Output of a DFT surrogate for real and hypothetical materials (not calculations)

According to ML-r2SCAN meta-GGA, monoclinic gallium sulfide (Ga2S3) (space group Cc) has an electron effective mass of 0.30 m₀.

At the ML-r2SCAN meta-GGA level, rhombohedral platinum scandium indium oxide (Pt4Sc3InO14) (space group R-3m) shows an electron effective mass of 1.39 m₀.

According to ML-r2SCAN meta-GGA, KOCN (space group Ima2) has an electron effective mass of 0.63 m₀.

According to ML-r²SCAN+rVV10, Sr2Sb2O7 (space group Imma) has an electron effective mass of 0.35 m₀.

At the ML-r²SCAN+rVV10 level, BrF5 (space group Cmc21) shows an electron effective mass of 2.8 m₀.

At the ML-r²SCAN+U level, monoclinic As2 Mn1 O10 Sb2 (space group P21/c) shows an electron effective mass of 0.40 m₀.

At the ML-HSE06 with spin-orbit coupling where it matters, over all directions level, rhombohedral As2 Br2 Cd1 (space group R-3m) shows an electron effective mass of 0.30 m₀.

At the ML-r2SCAN meta-GGA level, trigonal lead magnesium zinc fluoride (PbMgZnF6) (space group P-31c) shows an electron effective mass of 0.73 m₀.

At the ML-r2SCAN meta-GGA level, monoclinic Ac1 In1 La1 O6 Sc1 (space group P21/c) shows an electron effective mass of 0.66 m₀.

At the ML-r2SCAN meta-GGA level, triclinic As2 O7 Ra2 (space group P-1) shows an electron effective mass of 0.45 m₀.

At the ML-r2SCAN meta-GGA level, tetragonal magnesium lead tin phosphide (Mg15PbSn16P32) (space group I-4) shows an electron effective mass of 0.31 m₀.

According to ML-HSE06 with spin-orbit coupling where it matters, over all directions, La2MgMn4Ag10S13 (space group P21) (carriers: electrons) has an electron effective mass of 0.36 m₀.

At the ML-r2SCAN meta-GGA level, monoclinic In2 O6 Rb3 Si1 (space group C2) shows an electron effective mass of 1.05 m₀.

At the ML-r²SCAN+rVV10 level, Rb2LiNbSe4 (space group Fddd) shows an electron effective mass of 1.62 m₀.

At the ML-r2SCAN meta-GGA level, orthorhombic lutetium beryllium oxide (Lu2BeO4) (space group Pnma) shows an electron effective mass of 0.50 m₀.

According to ML-r²SCAN+rVV10, monoclinic Hg1 Rb1 S1 Sc2 Se4 (space group Cc) has an electron effective mass of 1.57 m₀.